Surrogate-model predictions for known or invented materials (not calculations):

[ML-r²SCAN] ordered Ba1.75Ca0.25YZn2 in Fmm2, no. 42: 33 component of the elastic stiffness tensor in Voigt notation = 41 GPa
[ML-HSE06] SrPb2MgTe2O12 in Cmm2: predicted energy gap including spin-orbit interaction = 2.2 eV
[ML-r²SCAN] Au3O7As in R3m, no. 160: spacing of the two lowest CBs = 0.4 eV
[ML-r²SCAN] Ca3LaPd2 in Pmc21: reflectance (λ = 550 nm) = 56 %
[ML-r²SCAN] Ga2PtRh in Fm-3m, no. 225: plasmonic figure of merit −ε′/ε″ at 633 nm = 0.2
[ML-r²SCAN+rVV10] NdBiOTe2 in P4/nmm, (001) surface: energy of filled surface states above the top of the valence band = 0.20 eV
[ML-PBEsol] La6MgGe2 in Amm2: Young's modulus E = 51 GPa
[ML-r²SCAN+rVV10] ThCuP2S6 in Pnma, no. 62: minimum lattice thermal conductivity = 0.55 W m⁻¹ K⁻¹
[ML-r²SCAN] BaCe2N3 in Immm: 11 component of the elastic stiffness tensor in Voigt notation = 177 GPa
[ML-r²SCAN+rVV10 with HSE06 band edges] Si3Ge(110) [P-4m2] [diamond structure (100)] with a TaC(100) [Fm-3m] overlayer (remark: this method failed a lab check): p-SBH = 0.3 eV
[ML-r²SCAN+rVV10] Bi4GaAl6Zr5N3 in P3m1, no. 156: formation energy with SOC = -0.7 eV/atom
[ML-r²SCAN] Ca3In2Ge3O12 in Ia-3d, neutral O vacancy, O-rich: formation energy of the unrelaxed defect = 4.9 eV
[ML-r²SCAN+rVV10] Pd8AsS7 in P1: elastic anisotropy (universal index) = 0.9
[ML-r²SCAN+rVV10 with HSE06 band edges] YNaS2 in R-3m, no. 166, gadolinium substitutional on sodium (remark: further charges may be stable; 4f levels left out): E_CBM - E(−1/0) = 0.0 eV
[ML-r²SCAN shifted to the HSE06 gap] IrSrLiF6 in P312, no. 149: refractive index in the long-wavelength limit = 1.53
[ML-r²SCAN+rVV10] BiGeTaO6 in P4_2nm, no. 102: Young's modulus E = 221 GPa